# A fitted model's guesses for known or invented materials (not simulated directly)

ML-HSE06 with spin–orbit coupling predicts that the InSb$_{0.0625}$As$_{0.9375}$/Ga$_{0.6875}$In$_{0.3125}$Sb heterojunction on a (001) GaAs substrate (remark: this method failed a lab check) has a hole barrier from the first layer into the second of -0.79 eV.
ML-DFT (r2SCAN) gives WRhP$_{2}$ (#194) a resistivity at 300 K of 32.1 μΩ cm.
ML-PBEsol with spin–orbit coupling predicts that La$_{7}$FeSnGe$_{21}$Ir$_{7}$ (#129) has a resistivity at 300 K of 81 μΩ cm.
ML-DFT (r2SCAN) predicts that glassy silicon yttrium oxynitride (Si$_{0.93}$Y$_{0.07}$O$_{1.738}$N$_{0.151}$) (remark: a learned potential made the glass) has a predicted gap with tail states of 4.15 eV.